Surrogate-model predictions

We ran ML-predicted r2SCAN+rVV10 on FeNi3(111) (Pm-3m)/Rh2P(111) (Fm-3m) and found that its work of separation is 3 J/m².
When ZrTe5(010) (Cmcm)/Ca4As2O(101) (I4/mmm) is calculated with ML-predicted r2SCAN+rVV10 (remark: this method failed a lab check: work of separation), the work of separation is 0.6 J/m².
When ZnSnAs2(110) (I-42d)/TiPtGe(110) (F-43m) is calculated with ML-predicted r2SCAN+rVV10, the work of separation is 2.5 J/m².
We ran ML-predicted r2SCAN+rVV10 on NiS(11-20) (R3m)/RuSe2(100) (Pa-3) (remark: this method failed a lab check: work of separation) and found that its work of separation is 0.9 J/m².